In place of calculations or measurements, all entries below give a machine-learned model's estimate of what the named method would yield. Some random noise has been added.

For the defect-pair binding energy for an interstitial H atom immediately neighbouring one Zn atom in place of a host C atom in C (remark: all defects neutral), the ML-HSE06 value is 4.17 eV.
For one Ru atom in place of a host Ti atom as a nearest neighbour of Cu at a site normally held by Ti in rutile TiO2, the ML-HSE06 association energy (energy released on pairing, with all species neutral) is 1.0 eV.
In the case of θ-Al2O3 with an interstitial W atom sitting right next to an extra Fe atom between lattice sites, the pair binding strength (energy by which the neutral pair lies below its separate neutral constituents) from ML-HSE06 is 2.7 eV.
With the ML-HSE06 functional, the complex binding energy (sum of the two neutral formation energies minus that of the neutral pair) for the first-neighbour pair formed by substitutional Mo on the In site and an extra B atom between lattice sites in In0.5Ga0.5As, with In and Ga in alternate (001) planes (the real alloy is mostly random) works out to 1.8 eV.
The ML-HSE06 number for the binding energy (cost of moving the two defects far apart, all species neutral) of C substituting for Sb and one Bi atom in place of a host Sb atom on neighbouring sites in zinc-blende GaSb is 0.18 eV.
[ML-HSE06] The neutral binding energy (referenced to the two isolated neutral defects, positive if pairing is favoured) for substitutional Te on the Sb site as a nearest neighbour of C occupying one Ga site in zinc-blende GaSb is about 0.1 eV.
Checked the ML-HSE06 pair stabilization energy (energy saved by combining two neutral defects into a neutral complex) for a complex of Au occupying one Cu site and the V_O defect at nearest-neighbour separation in Cu2O (Pn-3m) and got 0.7 eV.
The binding energy (neutral pair relative to its separate neutral parts, positive if bound) for the nearest-neighbour configuration of the Mg_Zr substitutional defect and the F interstitial in HfZrO4, according to ML-HSE06, is 0.6 eV.
For the first-neighbour pair formed by vanadium substituting for Cd and interstitial vanadium in zinc-blende CdTe, ML-HSE06 gives the pair stabilization energy (energy saved by combining two neutral defects into a neutral complex) as 2.7 eV.
At the ML-HSE06 level, the pair stabilization energy (energy saved by combining two neutral defects into a neutral complex) for the 1NN complex of one Te atom in place of a host O atom with Zn occupying one Ti site in anatase TiO2 is 2.4 eV.
Checked the ML-HSE06 binding energy (separated minus paired, all defects neutral) for the first-neighbour pair formed by the Ag_i defect and interstitial Ni in θ-Al2O3 and got about 0.87 eV.
The association energy (energy released on pairing, with all species neutral) that ML-HSE06 assigns to the Nb interstitial immediately neighbouring Mo occupying one Ga site in GaAs is 1.96 eV.
With the ML-HSE06 functional, the defect-defect binding energy for β-Ga2O3 with Ca substituting for Ga sitting right next to Pt occupying one Ga site (remark: all defects neutral) works out to 1.1 eV.
